Estimated by a model fitted to DFT

With ML-predicted HSE06, we obtain for W substituting for Sn with one Ni atom in an interstitial position as its nearest neighbour in rutile SnO2 (remark: shallow levels aren't counted) a charge transition level (+3/+2) below the conduction band minimum of 1.51 eV. With ML-predicted HSE06, we obtain for the nearest-neighbour pair of Sr substituting for Si and the H_i defect in α-quartz SiO2 (remark: shallow levels aren't counted) a CBM-referenced depth of ε(0/-1) of 5.53 eV. With surrogate HSE06, we obtain for the nearest-neighbour pair of the N-on-O substitution and C at a site normally held by Al in θ-Al2O3 (remark: shallow levels aren't counted) a depth of the 0/-2 level below the CBM of 1.06 eV. Calculations on a Ti_Y substitution next to a Li atom at an interstitial site in C-type Y2O3 with estimated HSE06 (remark: shallow levels aren't counted) yield an energy of the +2/+1 transition below the conduction band bottom of 2.15 eV. Calculations on substitutional C on the O sublattice paired with a Fe interstitial in monoclinic ZrO2 with ML-estimated HSE06 (remark: shallow levels aren't counted) yield a transition level below conduction band (-1/-2) of 0.81 eV. Calculations on the first-neighbour pair formed by C at an interstitial site and interstitial Ga in β-Ga2O3 (C2/m) with ML-predicted HSE06 (remark: shallow levels aren't counted) yield a charge transition level (+3/+1) below the conduction band minimum of 0.81 eV.